# ML estimates for known or invented materials

a-Co52B36Mo12 / ML-r2SCAN (remark: a learned potential made the glass) / mass per unit volume 8.2 g/cm^3
Zn3Fe2GeS8 [Pc] / ML-r2SCAN / bulk modulus B 44 GPa